## VS$_2$/MoSSe monolayer (Se side down)
ML-r²SCAN+rVV10 with HSE06 band edges results
remark: this method failed a lab check
φ$_{Bn}$: 1.66 eV

## AuIn$_2$ (111)/MoSi$_2$N$_4$ monolayer
ML-r²SCAN+rVV10 with HSE06 band edges results
remark: this method failed a lab check
φ$_{Bn}$: 0.26 eV

## TiTe$_2$/Bi$_2$Te$_3$ monolayer
ML-r²SCAN+rVV10 with HSE06 band edges results
remark: this method failed a lab check
φ$_{Bn}$: -0.08 eV

## Fe (100)/BiOI monolayer
ML-r²SCAN+rVV10 with HSE06 band edges results
remark: this method failed a lab check
φ$_{Bn}$: -0.70 eV